Output of a DFT surrogate for known or invented materials:

We ran ML-DFT (r2SCAN) on BaLi2F4 (P21/c) and found that its mass density is 4.15 g/cc.